Output of a DFT surrogate for real and hypothetical materials (not first-principles results)

Task: estimate the ML-BEEF-vdW result for Au2HfAl [No. 225].
Answer: V/N 17.5 Å³ per atom

Task: estimate the ML-r2SCAN+rVV10 result for monoclinic fergusonite-type HoNbO4.
Answer: V/N 12.0 Å³ per atom